Estimates, from a fitted model

# ML-estimated band gap energy [electronvolts]; ML-estimated Debye temperature [K]; ML-estimated thermal expansion coefficient [10⁻⁶/K]; ML-estimated heat of formation [eV/atom]; ML-estimated volume per atom [Å³]
Ta0.03Pb0.97Se | 0.24, 164, 19.4, -0.51, 28.6
BiAg3S3 | 1.57, 134, 15.6, -0.21, 22.1
CuSi3Se6S | 2.07, 207, 11.0, -0.51, 24.7
Ba2Zn0.9Cd0.1S3 | 3.14, 250, 15.6, -1.95, 26.7
InYCa2Te5 | 1.39, 190, 13.6, -1.37, 32.1
Cd3PS4Cl | 2.79, 216, 14.1, -0.70, 23.0
Gd2Mo0.96Cr0.04O6 | 3.18, 365, 8.9, -3.10, 13.21
Cs3Sb0.34Bi1.66Cl9 | 2.97, 143, 34.9, -1.61, 33.4
cubic Cu1.77Zn0.23O (Pn-3m, no. 224) | 2.16, 202, 2.4, -0.67, 12.81
trigonal MnZrTeO6 (P321, no. 150) | 2.51, 463, 6.7, -2.30, 12.12
Cs2SnI5.36Br0.64 | 1.25, 101, 40.0, -1.10, 43.8
Cs2NiSe2H4O2 | 2.43, 166, 24.8, -1.00, 19.65
Te0.95S0.05 | 0.42, 150, 27.2, -0.01, 33.4
Sn3SeI3Br | 1.84, 133, 25.8, -0.52, 34.1
Sc2ZnO4 | 5.06, 600, 8.0, -3.33, 11.83
KZn4Ga5Se12 | 2.39, 229, 11.1, -0.86, 24.6
Be0.7Cd0.3Se | 3.46, 312, 8.1, -0.83, 19.81
Ce0.89Nd0.11O1.885 | 3.19, 446, 11.1, -3.80, 13.62
Ba1.88Ta14.25V0.75O32 | 0.36, 393, 8.0, -2.99, 12.48
K0.09Li2.91Sb | 1.55, 347, 25.8, -0.69, 19.64
Te0.07PbSe0.93 | 0.19, 170, 19.5, -0.49, 29.0
Ag3K6BSb4 | 1.30, 159, 32.8, -0.34, 33.2
BiTbP2O8 | 4.39, 394, 8.6, -2.66, 13.04
CoH3C4O2S3 | 2.59, 241, 20.1, -0.27, 15.26